Calculated results with some random noise added

1. GaN, (Al_Ga–V_N) defect complex: approximate hybrid DFT (HSE06) binding energy (Fermi level at the conduction band minimum, positive if bound) -0.08 eV
2. monoclinic HfZrO₄ (Pc), Ta_Hf defect, ordered alloy structure: approximate hybrid DFT (HSE06) (0/1-) acceptor level above the valence band 4.85 eV
3. AlN, (Hf_Al–Hf_Al) defect complex: approximate hybrid DFT (HSE06) (2+/1+) double donor level below the conduction band 2.09 eV
4. baddeleyite-type HfO₂, (Nb_Hf–V_Hf) defect complex: approximate hybrid DFT (HSE06) (remark: Nb_Hf–v_Hf(-4) may not be converged; Nb_Hf–v_Hf(-5) may not be converged; Nb_Hf–v_Hf can rearrange into a lower defect; at or just beyond a band edge in HSE06) (4-/5-) transition level above the valence band 5.99 eV
5. zinc-blende GaAs (F-43m), Ga on As's site next to a vacancy of As: approximate hybrid DFT (HSE06) (remark: Ga_As–v_As can rearrange into a lower defect; v_As can rearrange into a lower defect) binding energy ((Ga_As–V_As)⁰ from Ga_As¹⁻ + V_As¹⁺, positive if bound) 1.36 eV
6. rutile SnO2 (P42/mnm), Al on Sn's site next to Zn on Sn's site: approximate hybrid DFT (HSE06) (remark: the host may rearrange around Al_Sn–Zn_Sn(0); the host may rearrange around Zn_Sn(+2)) binding energy (Fermi level at the valence band maximum, positive if bound) 0.7 eV
7. 4H-SiC, As-for-Si substitution adjacent to a vanadium-for-Si substitution: approximate hybrid DFT (HSE06) (1+/0) donor level above the valence band 1.45 eV
8. rutile GeO2 (P42/mnm), Si on Ge's site next to interstitial H: approximate hybrid DFT (HSE06) binding energy (neutral defects, positive if bound) -0.21 eV
9. In2O3 (Ia-3), Cu migration by the interstitial mechanism, bixbyite, charge +2, unpaired electrons: 1: approximate DFT (r2SCAN) barrier to long-range migration in three dimensions 0.17 eV
10. alpha-Al2O3 (R-3c), C on Al's site next to Zn on Al's site: approximate hybrid DFT (HSE06) (1+/0) donor level above the valence band 1.01 eV
11. β-Ga₂O₃, (Ca_Ga–Mg_Ga) defect complex: approximate hybrid DFT (HSE06) binding energy ((Ca_Ga–Mg_Ga)¹⁻ from Ca_Ga¹⁻ + Mg_Ga⁰, positive if bound) -0.08 eV
12. A-type La₂O₃, (Ge_La–N_O) defect complex: approximate hybrid DFT (HSE06) binding energy (neutral defects, positive if bound) 2.54 eV
13. α-quartz SiO2 (P3221), C on O's site next to interstitial K: approximate hybrid DFT (HSE06) (remark: the host may rearrange around K_i(-1)) binding energy (Fermi level at the conduction band minimum, positive if bound) 0.89 eV
14. diamond-cubic C, C-vacancy-assisted migration of C-site In, doubly negative, unpaired electrons: 1: approximate DFT (r2SCAN) (remark: r2SCAN's barrier changed by -0.86 eV from the smaller supercell to the larger, so it may not be converged in the cell's size) barrier to long-range migration in three dimensions 9.68 eV
15. BN (F-43m), Zr migration by the interstitial mechanism, zinc-blende, charge +4: approximate hybrid DFT (HSE06) (remark: In r2SCAN a form with the displaced host atom further from the guest, or the host further rearranged, lies up to 0.6 eV below the lowest compact form) barrier to long-range migration in three dimensions 3.79 eV
16. Si, (C_Si–Cᵢ) defect complex: approximate hybrid DFT (HSE06) binding energy ((C_Si–Cᵢ)⁰ from C_Si⁰ + Cᵢ⁰, positive if bound) 1.17 eV